Estimated by a model fitted to DFT

crystalline InGaZnO4, with Ga and Zn ordered in rows, O vacancy immediately neighbouring a single La atom replacing In by estimated HSE06 (remark: shallow levels aren't counted) → ε(+2/0) measured down from the conduction band edge 0.34 eV
corundum (Al2O3), Ti on the Al sublattice with the S-on-O substitution as its nearest neighbour by surrogate HSE06 (remark: shallow levels aren't counted) → distance of the 0/-1 level below the conduction band 1.95 eV